Surrogate-model predictions

According to estimated r2SCAN+rVV10, Pa-3 CuS2(110) on I-42d CuInSe2(110) (remark: this method failed a lab check: work of separation) has a work of separation of 0.9 J/m².
According to estimated r2SCAN+rVV10, tetragonal Sr2TiO4 (001) deposited on perovskite KMgH3 (110) has a work of separation of 0.5 J/m².
At the estimated r2SCAN+rVV10 level, tetragonal Pd4S (001) deposited on orthorhombic PbZrO3 (001) (remark: this method failed a lab check: work of separation) shows a work of separation of 1.5 J/m².
According to estimated r2SCAN+rVV10, Im-3m Nb(110) on Fm-3m BaS(100) (remark: this method failed a lab check: work of separation) has a work of separation of 1.2 J/m².
At the estimated r2SCAN+rVV10 level, Sn (100) in contact with rutile-structured TiO2 (100) (remark: this method failed a lab check: a work of adhesion's change between two substrates) shows a work of separation of 0.5 J/m².
At the estimated r2SCAN+rVV10 level, cubic AuZn (100) deposited on cubic PdCu3 (111) shows a work of separation of 3.1 J/m².
According to estimated r2SCAN+rVV10, Pm-3m SrTiO3(100) on Pca21 CoAsS(010) has a work of separation of 0.8 J/m².
According to estimated r2SCAN+rVV10, cubic Co2MnSi (111) deposited on hexagonal MoSe2 (0001) (remark: this method failed a lab check: work of separation) has a work of separation of 1.3 J/m².